Approximate values from a learned model

compound	symmetry	system	functional	remark	result
orthorhombic MgTi₂NbN₄	Cmmm, No. 65	-	ML-r2SCAN meta-GGA	-	estimated band gap 0.00 eV
tetragonal Mg₂ZnCd₂Te₅	I4̄, No. 82	(110) facet, from the bulk band edges	ML-r²SCAN+rVV10	-	ionization energy 5.77 eV
chalcopyrite-type ZnSnSb₂	-	point defect Li_Zn	ML-HSE06 hybrid DFT	further charges may be stable	transition level above valence band (0/-1) 0.02 eV
ruthenium dioxide (110)/Ba₂NF(0001) junction	-	-	ML-r²SCAN+rVV10	this method failed a lab check	work of separation 1.67 J/m²
monoclinic Ag₂Zr(BS₃)₂	C2/m, No. 12	-	ML-r2SCAN meta-GGA	-	hole mass 0.79 m_e
monoclinic Sr₂Te₂SnO₈	C2/m, No. 12	-	ML-r²SCAN+U, with HSE06's ε∞	-	static dielectric constant 11.5
NiGa/germanium(111) metal-semiconductor junction	-	-	ML-r²SCAN with HSE06 band edges	this method failed a lab check	electron barrier 0.61 eV
lanthanum scandate–silver niobate heterointerface, pseudomorphic on LaScO₃(001)	-	-	an ML model of a dielectric-dependent hybrid + SOC	this method failed a lab check	electron barrier from the first layer into the second -3.10 eV